At the ML-r²SCAN+rVV10 level, two-layer Zr5P2Te4 (remark: this method failed a lab check) shows a work of separation W_sep of 0.381 J/m2.